Approximate values: calculated results with some random noise added.

The entry for MoTe2 on WTeS (remark: this method failed a lab check: barrier for holes) records the approximate r2SCAN+rVV10 with HSE06 band edges hole barrier from the lower sheet into the upper as -0.79 eV.
Note that the approximate r2SCAN+rVV10 with HSE06 band edges hole barrier from the lower sheet into the upper for a vertical WSi$_{2}$N$_{4}$/antimonene heterostructure of monolayers (remark: this method failed a lab check: barrier for holes) is 0.43 eV.
With the approximate r2SCAN+rVV10 with HSE06 band edges functional, the hole barrier from the lower sheet into the upper for a vertical zirconium diselenide/tungsten diselenide heterostructure of monolayers (remark: this method failed a lab check: barrier for holes) works out to 0.52 eV.
The approximate r2SCAN+rVV10 with HSE06 band edges functional places the hole barrier from the lower sheet into the upper for GaSe on Bi2Se3 (remark: this method failed a lab check: barrier for holes) at -0.1 eV.
With the approximate r2SCAN+rVV10 with HSE06 band edges functional, the hole barrier from the lower sheet into the upper for HfSe2 on SnS (remark: this method failed a lab check: barrier for holes) works out to 0.4 eV.
When a vertical tungsten disulfide/hafnium trisulfide heterostructure of monolayers (remark: this method failed a lab check: barrier for holes) is treated with approximate r2SCAN+rVV10 with HSE06 band edges, the hole barrier from the lower sheet into the upper is -0.86 eV.
Applied to a vertical calcium iodide/BiBrTe heterostructure of monolayers (remark: this method failed a lab check: barrier for holes), approximate r2SCAN+rVV10 with HSE06 band edges gives the hole barrier from the lower sheet into the upper as 0.4 eV.
Our approximate r2SCAN+rVV10 with HSE06 band edges estimate of the hole barrier from the lower sheet into the upper for a vertical bismuth tellurobromide/tin diselenide heterostructure of monolayers (remark: this method failed a lab check: barrier for holes) is 0.58 eV.
What does approximate r2SCAN+rVV10 with HSE06 band edges give for the hole barrier from the lower sheet into the upper of a vertical PtSSe/tungsten disulfide heterostructure of monolayers (remark: this method failed a lab check: barrier for holes)? about 0.6 eV.
The value we adopt for the approximate r2SCAN+rVV10 with HSE06 band edges hole barrier from the lower sheet into the upper of CF on WS2 (remark: this method failed a lab check: barrier for holes) is about 3.3 eV.
Approximate r2SCAN+rVV10 with HSE06 band edges predicts the hole barrier from the lower sheet into the upper for a vertical germanium monohydride/bismuth telluroiodide heterostructure of monolayers (remark: unreliable, as it has next to no gap; this method failed a lab check: barrier for holes) to be about -0.88 eV.
In the case of a vertical WSi$_{2}$N$_{4}$/platinum disulfide heterostructure of monolayers (remark: this method failed a lab check: barrier for holes), the hole barrier from the lower sheet into the upper from approximate r2SCAN+rVV10 with HSE06 band edges is -1.8 eV.
System: a vertical Mo$_{0.25}$W$_{0.75}$S$_{2}$/HfSeS heterostructure of monolayers (remark: this method failed a lab check: barrier for holes); functional: approximate r2SCAN+rVV10 with HSE06 band edges; hole barrier from the lower sheet into the upper: about 0.30 eV.
Result for a vertical boron nitride/hafnium disulfide heterostructure of monolayers (remark: this method failed a lab check: barrier for holes), approximate r2SCAN+rVV10 with HSE06 band edges level, hole barrier from the lower sheet into the upper: about 0.2 eV.
The approximate r2SCAN+rVV10 with HSE06 band edges prediction for the hole barrier from the lower sheet into the upper of a vertical tungsten diselenide/molybdenum diselenide heterostructure of monolayers (remark: this method failed a lab check: barrier for holes) is -0.2 eV.
If you need the hole barrier from the lower sheet into the upper for a vertical molybdenum diselenide/hafnium nitride chloride heterostructure of monolayers (remark: this method failed a lab check: barrier for holes), approximate r2SCAN+rVV10 with HSE06 band edges gives about -1.8 eV.
The approximate r2SCAN+rVV10 with HSE06 band edges functional places the hole barrier from the lower sheet into the upper for GeH on In2Se3-tet (remark: this method failed a lab check: barrier for holes) at -0.11 eV.
